Machine-learning estimates, not calculations

crystal, symmetry, system, theory, remark, transition level above valence band (+1/-1) [eV]
monoclinic hafnium oxide, P2_1/c, (Na_Hf + C_i) complex, estimated HSE, shallow levels aren't counted, 3.55